Estimated by a model fitted to DFT

## monoclinic HfO2, complex of a P_Hf substitution and S replacing an O atom
ML-predicted HSE06 results
remark: shallow levels aren't counted
transition level above valence band (-1/-3): 5.02 eV

## β-Ga2O3 (space group C2/m), first-neighbour pair formed by the Mg-on-Ga substitution and Ni at an interstitial site
estimated HSE06 results
remark: shallow levels aren't counted
energy of the +1/0 transition above the valence band top: 3.02 eV